Surrogate-model predictions.

[ML-r²SCAN] C15H12N2O4 (#2): high-frequency dielectric constant ε∞ (r2SCAN) = 3.15
[ML-r²SCAN] Co66Zr14Mo4B16 glass (remark: a learned potential made the glass): formation energy relative to the pure elements = -0.05 eV/atom
[ML-r2SCAN+rVV10] amorphous 72.6SiO2·15.3K2O·12.1Al2O3 (remark: a learned potential made the glass): material density = 2.27 g/cm³
[ML-r2SCAN with HSE06 band edges] monoclinic Li3BN2, C substituting for N (CN) (remark: further charges may be stable): donor level (+/0) above Ev = 0.71 eV
[ML-r2SCAN with HSE06's shift] amorphous 63.9ZnO·15.4Ta2O5·17.8WO3·3In2O3 (remark: a learned potential made the glass; this method failed a lab check): estimated Tauc optical gap = 4.13 eV
[ML-r²SCAN] amorphous Si66Al25La9 oxynitride with 27% N (remark: a learned potential made the glass): energy of formation (E_form) = -2.47 eV/atom
[ML-HSE06 + SOC] AlxGa1−xAs (x = 0.25)/Si heterojunction on Ge(110) (remark: this method failed a lab check): valence band discontinuity ΔEv (positive if higher in Al0.25Ga0.75As) = -0.06 eV
[ML-r2SCAN with HSE06 band edges] Al2Sr3P4 (#15), N substituting for P (NP), in the growth that favours it most (remark: further charges may be stable): formation energy (EF = Eg/2) = 1.29 eV
[ML-HSE] Al2MgO4 (#8), Li substituting for Mg (LiMg) (remark: further charges may be stable): acceptor level (0/-) above Ev = 0.81 eV
[ML-r²SCAN] W50Ti50 glass (remark: a learned potential made the glass; the modulus is about 15% above a fully relaxed glass's): Young's modulus E = 133 GPa
[ML-r²SCAN] Ir (#225), dilute Mg impurity: solution enthalpy referenced to the pure solute element = -0.77 eV
[ML-r²SCAN] La2O2Se (#194): εs = 16.7
[ML-r²SCAN] PaYCeO6 (#65), (010) face: VBM depth below vacuum = 6.77 eV
[ML-r²SCAN] Au3Co2Ti3 (#189): estimated band gap = 0.00 eV
[ML-r2SCAN with HSE06's shift] amorphous Si34Te30Se36 (remark: a learned potential made the glass; this method failed a lab check): estimated Tauc optical gap = 1.71 eV
[ML-r2SCAN+rVV10] amorphous Ge41As18Sb7Se34 (remark: a learned potential made the glass): material density = 4.94 g/cm³
[ML-r2SCAN with HSE06 band edges] ZnSr3O4 (#123), Ni substituting for Sr (NiSr) (remark: further charges may be stable): acceptor level (0/-) above Ev = 2.60 eV
[ML-r²SCAN] Ni2Cu4Sc3Ge6 (#1), Ge_Ni + Ni_Ge antisite pair, charge: 0: formation energy of a close antisite pair = 1.19 eV
[ML-r2SCAN with HSE06 band edges] YGa6/BeTe(001) Schottky junction (remark: this method failed a lab check): n-type Schottky barrier = 1.50 eV
[ML-r2SCAN+rVV10 with HSE06 band edges] LaBO3(100) [Pnma]/TaON(100) [P21/c] heterojunction: valence band discontinuity ΔEv (positive if higher in LaBO3) = -1.03 eV
[ML-r²SCAN] Y2HfP3 (I4/mmm): plasma energy = 4.50 eV
[ML-r2SCAN+rVV10] amorphous Fe64Ti25Zr11 oxide (remark: a learned potential made the glass): formation energy relative to the pure elements = -2.64 eV/atom
[ML-r2SCAN with HSE06 band edges] Pd3Sn/AlN(000-1) Schottky junction (remark: this method failed a lab check): n-type Schottky barrier = 3.63 eV
[ML-r²SCAN] bcc Ta, dilute Sc impurity: solution enthalpy referenced to the pure solute element = 0.85 eV
[ML-r²SCAN] AlNbTi2 (#2): estimated band gap = 0.00 eV
[ML-r2SCAN+rVV10] amorphous 56.2SiO2·39.6ZrO2·4.2Al2O3 (remark: a learned potential made the glass): Young's modulus E = 83 GPa
[ML-r²SCAN] Nb3Si (Pm-3n), (310) surface: workfunction = 3.90 eV
[ML-r2SCAN+rVV10] amorphous La9Se65S26 (remark: a learned potential made the glass): material density = 4.01 g/cm³
[ML-r2SCAN+rVV10] MgCd7Sn8Sb8As8 (P-1): G-modulus = 20.1 GPa
[ML-r²SCAN] AuPd2Ga21La4Sr2 (#115): intraband plasma energy at the r2SCAN level = 3.42 eV
[ML-r²SCAN] AlMn on amorphous HfO2 (remark: a learned potential made the glass): unrelaxed work of separation = 2.01 J m⁻²
[ML-r2SCAN with HSE06 band edges] CdMgSi2P4 (#82), Nd substituting for Cd (NdCd) (remark: further charges may be stable; 4f levels left out): donor level (+/0) above Ev = 2.00 eV